# A fitted model's guesses for possibly hypothetical materials (not calculations)

ML-r2SCAN meta-GGA predicts that NaPt2Te3 (space group P-3m1) has a V/N of 26.7 Å³ per atom.